Estimates from a network trained on simulations for real and hypothetical materials

compound, symmetry, system, method, remark, "formation energy of the defect with the Fermi level at mid-gap, under growth conditions that favour it [eV]"
PdSi64, #215, Co interstitial, "an ML model of the study of a defect (r²SCAN, against HSE06's band edges)", further charges may be stable, 2.3